Approximate values: calculated results with some random noise added.

Within the approximate r2SCAN with HSE06 band edges approximation, the electron Schottky barrier for Sc on AlN(000-1) (remark: this method failed its lab check) takes the value about 0.73 eV.
The value we adopt for the approximate r2SCAN with hybrid band edges electron barrier height of Nb₀.₈Ge₀.₂O₂.₄/4H-SiC (remark: a learned potential made the glass; this method failed a lab check: barrier for electrons) is 0.11 eV.
Within approximate r2SCAN with HSE06 band edges, the electron Schottky barrier for HfRu on a Si(110) substrate (remark: this method failed its lab check) comes to about 0.62 eV.
For Nb₃Sn on a CdSe(0001) substrate (remark: this method failed its lab check), the electron Schottky barrier expected from approximate r2SCAN with HSE06 band edges is -0.04 eV.
The approximate r2SCAN with HSE06 band edges data give the electron Schottky barrier for TaGe₂ on an AlGaN₂(101̄0) substrate (remark: this method failed its lab check) as 1.5 eV.
For a face-centered cubic Al(111)/triclinic In₄Sn₃O₁₂(001) Schottky contact (remark: this method failed a lab check: a barrier's change between two metals on one substrate), the approximate r2SCAN+rVV10 with HSE06 band edges electron Schottky barrier is -1.06 eV.
For the electron Schottky barrier for Sn(100) deposited on scheelite-structured CaMoO₄(001), the approximate r2SCAN+rVV10 with HSE06 band edges value is about 0.96 eV.
Using approximate r2SCAN with hybrid band edges, we find that the electron barrier height for Ti₀.₈Mg₀.₂O₁.₈/4H-SiC (remark: a learned potential made the glass; this method failed a lab check: barrier for electrons) is -0.1 eV.
Going by approximate r2SCAN with HSE06 band edges, the electron Schottky barrier for Zr₆FeAl₂ on a 4H-SiC(0001̄) substrate (remark: this method failed its lab check) should be about 2.3 eV.
As for Ni(111) deposited on TiO₂(101) (anatase type), the electron Schottky barrier with approximate r2SCAN+rVV10 with HSE06 band edges comes out at 0.16 eV.
In the case of a L12 Ni₃Si(100)/rhombohedral NaN₃(011̄2) Schottky contact (remark: this method failed a lab check: a barrier's change between two metals on one substrate), the electron Schottky barrier from approximate r2SCAN+rVV10 with HSE06 band edges is 2.34 eV.
Applied to TiIr on a diamond(111) substrate (remark: this method failed its lab check), approximate r2SCAN with HSE06 band edges gives the electron Schottky barrier as about 4.15 eV.
Approximate r2SCAN+rVV10 with HSE06 band edges puts the electron Schottky barrier for an orthorhombic RuB₂(001)/orthorhombic ZnAs(001) Schottky contact (remark: this method failed a lab check: a barrier's change between two metals on one substrate) at about 0.40 eV.
This section concerns WGe₂ on a Ge(111) substrate, whose electron Schottky barrier in approximate r2SCAN with HSE06 band edges is 0.67 eV.
With exchange and correlation described by approximate r2SCAN with HSE06 band edges, the electron Schottky barrier for Zr₂Cu on an AlN(101̄0) substrate (remark: this method failed its lab check) is 2.37 eV.
The approximate r2SCAN+rVV10 with HSE06 band edges prediction for the electron Schottky barrier of Fm-3m LaSe(100) on F-43m GaSb(100) (remark: this method failed a lab check: a barrier's change between two metals on one substrate) is about 0.44 eV.
